* RbPd2P3O12 (No. 167), at 300 K: ML-r2SCAN phonon thermal conductivity of the isotopically pure crystal 2.87 W/(m·K)
* CuCsO (No. 141), at 300 K: ML-r2SCAN phonon thermal conductivity of the isotopically pure crystal 1.36 W/(m·K)
* FeScY2O6 (No. 70), at 300 K: ML-r²SCAN+U phonon thermal conductivity of the isotopically pure crystal 6.2 W/(m·K)
* SiO(SO3) (Pmc21): ML-r2SCAN average lattice thermal conductivity κL at 300 K without isotope scattering (Boltzmann transport equation, r2SCAN) 3.8 W/(m·K)